Estimated by a model fitted to DFT

- OsSi(100) covered by MgCu₂(110): ML-predicted r2SCAN+rVV10 (remark: this method failed a lab check: work of separation) ideal work of separation (W_sep) 3.66 J m⁻²
- Im-3m Nb(110) on P4/mmm NbRu(111): ML-predicted r2SCAN+rVV10 ideal work of separation (W_sep) 4.68 J m⁻²
- SnWO₄(010) covered by Au(100): ML-predicted r2SCAN+rVV10 (remark: this method failed a lab check: work of separation) ideal work of separation (W_sep) 0.86 J m⁻²
- AgGaTe₂(110) covered by WSi₂(101): ML-predicted r2SCAN+rVV10 (remark: this method failed a lab check: work of separation) ideal work of separation (W_sep) 1.22 J m⁻²
- Ni₃P(110) covered by Ti(0001): ML-predicted r2SCAN+rVV10 ideal work of separation (W_sep) 4.34 J m⁻²
- Mg₂Si(110) covered by PtSn₂(110): ML-predicted r2SCAN+rVV10 (remark: this method failed a lab check: work of separation) ideal work of separation (W_sep) 1.76 J m⁻²
- I4/mcm Ta2Si(211) on Fm-3m LiH(100): ML-predicted r2SCAN+rVV10 (remark: this method failed a lab check: work of separation) ideal work of separation (W_sep) 1.25 J m⁻²
- Ba₂NF(011̄2) covered by Nb(110): ML-predicted r2SCAN+rVV10 (remark: this method failed a lab check: work of separation) ideal work of separation (W_sep) 0.58 J m⁻²
- cubic GeTe(100) covered by Rh₂S₃(100): ML-predicted r2SCAN+rVV10 ideal work of separation (W_sep) 1.2 J m⁻²
- I-42d SiO2(100) on R-3c InBO3(10-14): ML-predicted r2SCAN+rVV10 ideal work of separation (W_sep) 2.18 J m⁻²
- Sr₃P₂O₈(0001) covered by NbRh₃(111): ML-predicted r2SCAN+rVV10 (remark: this method failed a lab check: work of separation) ideal work of separation (W_sep) 0.94 J m⁻²
- GaSb(100) covered by PbZrO₃(001): ML-predicted r2SCAN+rVV10 ideal work of separation (W_sep) 1.09 J m⁻²
- InF₃(011̄2) covered by NbTe₂(201̄): ML-predicted r2SCAN+rVV10 (remark: this method failed a lab check: work of separation) ideal work of separation (W_sep) 0.21 J m⁻²
- CaB₂O₄(001) covered by AuSn(101̄0): ML-predicted r2SCAN+rVV10 (remark: this method failed a lab check: work of separation) ideal work of separation (W_sep) 0.42 J m⁻²
- CoSi₂(110) covered by Sr(0001): ML-predicted r2SCAN+rVV10 ideal work of separation (W_sep) 2.34 J m⁻²
- CaF₂(110) covered by B₆As(011̄2): ML-predicted r2SCAN+rVV10 ideal work of separation (W_sep) 1.16 J m⁻²